Estimated by a model fitted to DFT

crystal & symmetry & system & theory & migration barrier [eV] \\
\hline
Sc2O3 & Ia-3 & Ag migration by the interstitial mechanism, bixbyite, charge +2 & ML-HSE06 & 1.52 \\
rhombohedral LiTaO$_{3}$ & - & interstitial S ($\mathrm{S_{i}}$) diffusion, q=0 & estimated r2SCAN & 0.78 \\
wurtzite BeO & - & interstitial As ($\mathrm{As_{i}}$) diffusion, q=-1 & ML-HSE06 & 1.23 \\
monoclinic HfO$_{2}$ & - & interstitial Ag ($\mathrm{Ag_{i}}$) diffusion, q=0 & surrogate r2SCAN & 2.05 \\
SiC & P63mc & As migration by the vacancy mechanism, 4H, on C's site, paired with a vacancy of C, charge +2 & ML-r2SCAN & 5.46 \\
corundum Al$_{2}$O$_{3}$ & - & vacancy-assisted diffusion of substitutional Te on O sites, q=-2 & estimated HSE06 & 5.35 \\
InP & F-43m & Cl migration by the vacancy mechanism, zinc-blende, on P's site, paired with a vacancy of P, charge +1 & surrogate r2SCAN & 2.17 \\
rhombohedral YOF & - & interstitial Pt ($\mathrm{Pt_{i}}$) diffusion, q=0 & ML-r2SCAN & 1.34 \\
BN & F-43m & Br migration by the interstitial mechanism, zinc-blende, charge +1 & surrogate r2SCAN & 2.75 \\
fluorite-type CaF$_{2}$ & - & interstitial Br ($\mathrm{Br_{i}}$) diffusion, q=+1 & surrogate r2SCAN & 1.06 \\
bulk 2H-WSe$_{2}$ & - & interstitial B ($\mathrm{B_{i}}$) diffusion, q=-1 & ML-estimated r2SCAN & 1.33 \\
MgO & Fm-3m & Bi migration by the interstitial mechanism, rock-salt, charge -1 & ML-estimated r2SCAN & 0.97 \\